Si (100) contacted by La3S4, with segregated W was studied in ML-r2SCAN, where its γ_int equals 1.12 J/m2.
PdPt3 (space group I4/mmm) was studied in ML-r2SCAN, where its ħω_p equals 6.89 eV.
Within ML-r2SCAN, the (100) surface of AlHTe (space group C2) is found to have an IP of 5.53 eV.
La6Zr14ReN14O19 (space group P21) was studied in ML-optB86b-vdW, where its ΔHf equals -2.70 eV atom⁻¹.
The (001) surface of Ba2ZnBiP (space group P21/m) was studied in ML-r²SCAN+rVV10, where its IP equals 2.46 eV.
Within ML-r²SCAN+rVV10, C14H12O10Pb2S2 (space group P21/c) is found to have a K0 of 25.5 GPa.
the Mo2N (001) [I41/amd]/ScS (100) [Fm-3m] interface was studied in ML-r²SCAN+rVV10 (remark: this method failed a lab check), where its work of separation W_sep equals 1.93 J/m2.
Within ML-r²SCAN+rVV10, 1L antimonene on an IrO2 (110) electrode is found to have an ideal work of separation (unrelaxed) of 2.43 J/m2.
Within ML-r2SCAN, non-crystalline Si32.8Zn5.7Y2O29.7N29.7 (remark: a learned potential made the glass) is found to have a static dielectric constant of 7.9.
the HfGe2 (010) [Cmcm]/Sc2S3 (001) [Fddd] interface was studied in ML-r²SCAN+rVV10 with HSE06 band edges (remark: this method failed a lab check), where its φBn equals 0.20 eV.
Within ML-r²SCAN with HSE06's shift, non-crystalline La-Te-Ga-Ti-O (cation ratio La:Te:Ga:Ti = 59:25:10:6) (remark: a learned potential made the glass; this method failed a lab check) is found to have a predicted optical band gap Eg from the Tauc plot of 3.92 eV.
K3Bi3H2O7 (space group P2) was studied in ML-r²SCAN+rVV10, where its predicted band gap Eg equals 2.33 eV.
ordered Mg0.25Hg0.75Se(110) surface (space group I-4c2) was studied in ML-r2SCAN, where its surface energy equals 0.25 J/m2.
CrSi (space group P213) was studied in ML-r2SCAN, where its mean linear CTE at 300 K equals 9.8 ×10⁻⁶ K⁻¹.
CsTaW3Se2Te6 (space group P63/mmc) was studied in ML-HSE06, where its predicted band gap Eg equals 1.47 eV.
Within ML-HSE06, ZnTiO3 (space group Ima2) is found to have a predicted band gap Eg of 4.25 eV.
Within ML-r2SCAN, Zr3B12Ru4Rh4 (space group C2) is found to have a ħω_p of 2.28 eV.
CaNiSnN2(40-1) surface (space group C2/m) was studied in ML-r2SCAN, where its work function φ equals 3.62 eV.
Within ML-r2SCAN, crystalline Ir3Zn on amorphous HfO2 with 4.5 O/nm² between them (remark: a learned potential made the glass; this method failed a lab check) is found to have an effective work function of 5.45 eV.
Within ML-r²SCAN with HSE06's shift, non-crystalline P-doped B2O3 (21 cation % P) (remark: a learned potential made the glass; this method failed a lab check) is found to have a predicted optical band gap Eg from the Tauc plot of 7.72 eV.
Within ML-r2SCAN, Be6SiO8 (space group Cmc21) is found to have an effective hole mass of 3.09 mₑ.
Ba5In3TiTa3O18 (space group P-62m) was studied in ML-G0W0 with spin-orbit coupling, where its predicted band gap Eg equals 3.19 eV.
Within ML-r²SCAN+rVV10 with HSE06 band edges, the ScRh3 (111) [Pm-3m]/Gd2O3 (110) [Ia-3] interface (remark: this method failed a lab check; 4f levels left out) is found to have a φBn of 1.67 eV.
Within ML-r²SCAN+rVV10 with HSE06 band edges, CuBSe2 (101) [I-42d]/GeTe (100) [Fm-3m] is found to have a valence band step from GeTe to CuBSe2 of -0.63 eV.